Predictions of a model fitted to DFT for real and hypothetical materials (not first-principles results)

ML-r2SCAN+rVV10 predicts that monoclinic NbMnF (Cm, No. 8) has a Debye temperature θ_D of 329 K.